Formula & Space group & Method & Predicted electronic band gap [eV] \\
\hline
SnInK$_3$Se$_2$S$_2$ & P2 & ML-r²SCAN+rVV10 & 2.03 \\
Ni$_3$Li$_2$O$_6$ & C2/m & ML-r²SCAN & 0.36 \\